| Crystal | Functional | Remark | Formation energy per atom [eV atom⁻¹] |
|---|---|---|---|
| melt-quenched amorphous hafnium tantalum aluminum oxide (Ta/(Hf+Ta+Al) = 0.2, Al/(Hf+Ta+Al) = 0.14) | ML-r²SCAN+rVV10 | a learned potential made the glass | -3.52 |
| amorphous Si95Y5 oxide | ML-r²SCAN+rVV10 | a learned potential made the glass | -3.01 |